Surrogate-model predictions

Task: estimate the surrogate HSE06 result for Ti substituting for C as a nearest neighbour of one Cl atom in place of a host C atom in 4H-SiC.
Answer: neutral binding energy 0.56 eV